Surrogate-model predictions

[ML-r²SCAN+rVV10] Fm-3m DyH2(110) on Fm-3m Ni(110): work of separation (WoS) = 2.69 J/m²
[ML-r²SCAN+rVV10] cubic K3AuO(100) on tetragonal CaMoO4(001): work of separation (WoS) = 0.42 J/m²
[ML-r²SCAN+rVV10] cubic Th(111) on cubic Li2Se(111) (remark: this method failed a lab check: work of separation): work of separation (WoS) = 0.55 J/m²
[ML-r²SCAN+rVV10] Fd-3m Pd13Te3(100) on Fm-3m YSb(100): work of separation (WoS) = 2.5 J/m²
[ML-r²SCAN+rVV10] orthorhombic ZrO2(100) on orthorhombic BaBr2(100): work of separation (WoS) = 0.55 J/m²
[ML-r²SCAN+rVV10] cubic ScPtSb(110) on tetragonal AgAlSe2(101): work of separation (WoS) = 1.19 J/m²
[ML-r²SCAN+rVV10] monoclinic BiS2(10-1) on cubic MgO(100): work of separation (WoS) = 0.48 J/m²
[ML-r²SCAN+rVV10] P63/mmc WB2(0001) on Fm-3m Co(111): work of separation (WoS) = 5.4 J/m²